# Learned estimates of DFT results for real and hypothetical materials (not simulated directly)

* Sn3GeO5 (P21), (001) surface, from the bulk band edges: ML-HSE06 hybrid DFT valence band maximum below the vacuum level 5.0 eV
* FeBH18C10O5 (C2/c): ML-r2SCAN meta-GGA average linear thermal expansivity at T = 300 K 24 ×10⁻⁶ K⁻¹
* Al3Sc(111) bonded to Zr-terminated CaZrO3(010): ML-r²SCAN+rVV10 with HSE06 band edges barrier height Φ_Bn 1.6 eV
* ordered AgInTe0.5Se1.5 (C2), substitutional N on the Te site (N(Te)), growth conditions giving the lowest defect formation energy: ML-r²SCAN+rVV10 with HSE06 band edges (remark: further charges may be stable) defect formation energy at mid-gap 3.4 eV
* rhombohedral TlBiTe2(0001)/rhombohedral Al2O3(0001) heterojunction: ML-r²SCAN+rVV10 with HSE06 band edges VBO (TlBiTe2 relative to Al2O3) 2.9 eV
* Mn2Cu3Al2 (I4mm): ML-r2SCAN meta-GGA modulus of rigidity 55 GPa
* RbAu(SO4)2 (P-1): ML-r2SCAN meta-GGA B_0 23 GPa
* bcc Ga (Im-3m), Mn as a dilute alloying solute: ML-r2SCAN meta-GGA dissolution energy from the elemental solute -0.3 eV
* AgMg(110) bonded to TiO2-terminated BaTiO3(001): ML-r²SCAN+rVV10 (remark: this method failed a lab check) interfacial work of separation 1.5 J/m²
* Fe2P-type Pd2Si(11-21) on cubic RbF(100): ML-r²SCAN+rVV10 (remark: this method failed a lab check) interfacial work of separation 0.4 J/m²
* film of hexagonal Ti(0001) on orthorhombic BeSiN2(100): ML-r²SCAN+rVV10 with HSE06 band edges (remark: this method failed a lab check) barrier height Φ_Bn 2.9 eV
* Mg(C3)2 (Fddd), (011) surface: ML-r2SCAN meta-GGA valence band maximum below the vacuum level 4.7 eV